Rough figures, taken from calculations and perturbed at random

A defect pair of Hf-site Y and a vacant O site (YHf–VO) in hafnium dioxide (Pca2$_{1}$) was studied in approximate HSE06, where its transition level above valence band (0/-1) equals 4.28 eV.
Within approximate HSE06, C on Al's site next to Ge on Al's site in α-Al2O3 (R-3c) is found to have a binding energy (positive if they attract) (between neutral defects) of 2.02 eV.
A defect pair of Si-site Ti and the N interstitial (Ti$_{\mathrm{Si}}$–N$_{\mathrm{i}}$) in 4H-carborundum (P6$_{3}$mc) was studied in approximate HSE06 (remark: Ti_Si–N_i can rearrange into a lower defect; N_i can rearrange into a lower defect), where its binding energy (positive if they attract) (Fermi level at mid-gap) equals 1.33 eV.
A defect pair of N-site C and N-site C (CN–CN) in w-aluminium nitride was studied in approximate HSE06 (remark: C_N–C_N(+4) may not be converged; C_N(+5) may not be converged), where its binding energy (positive if they attract) (Fermi level at the valence band's top) equals 2.69 eV.
B on Ga's site next to Fe on Ga's site in wurtzite GaN (P63mc) was studied in approximate HSE06, where its transition level above valence band (0/-1) equals 2.37 eV.
Within approximate HSE06, a defect pair of B-site C and B-site Mg (CB–MgB) in h-boron nitride (P6$_{3}$/mmc) is found to have a transition level above valence band (+1/0) of 1.32 eV.
A defect pair of O-site C and Zr-site Ti (CO–TiZr) in monoclinic zirconium oxide (P2$_{1}$/c) was studied in approximate HSE06, where its transition level above valence band (+2/-2) equals 3.3 eV.
Within approximate HSE06, a defect pair of As-site Te and As-site Te (TeAs–TeAs) in CuAu-I ordered In$_{0.5}$Ga$_{0.5}$As (an ordered alloy) is found to have a binding energy (positive if they attract) (between neutral defects) of 0 eV.